Values estimated by a neural network for real and hypothetical materials:

formula, symmetry, theory, result
Ba3Y2FeNi3Ge6Ru3, I-4m2, ML-r2SCAN, plasma energy ħω_p 2.07 eV
Ga4Pd2Y3, "C2/m, no. 12", ML-r2SCAN, r2SCAN plasma frequency 3.29 eV
Pt6Mn6Y, "P6/mmm, no. 191", ML-r2SCAN, plasma energy ħω_p 2.65 eV
Nb3Bi2AsS6, P-43m, ML-r2SCAN, plasma energy ħω_p 2.34 eV
TiMg11Ba, "C2/m, no. 12", ML-r2SCAN, plasma energy ħω_p 2.67 eV
Cu7Se6S2, Pmm2, ML-r2SCAN, plasma energy ħω_p 3.20 eV
Ca3Sr6Ba2, "Immm, no. 71", ML-r2SCAN, plasma energy ħω_p 1.50 eV
Mg2VHf2, "P2_1/m, no. 11", ML-r2SCAN, plasma energy ħω_p 2.44 eV
V3Y5O, "I4/mcm, no. 140", ML-r2SCAN, plasma energy ħω_p 1.35 eV
InTcNi6, "P4/mmm, no. 123", ML-r2SCAN, plasma energy ħω_p 3.23 eV
Ga4Rb3Ge4, "Immm, no. 71", ML-r2SCAN, plasma energy ħω_p 3.15 eV
GaZnPd2Ca2, "Ibam, no. 72", ML-r2SCAN, plasma energy ħω_p 4.47 eV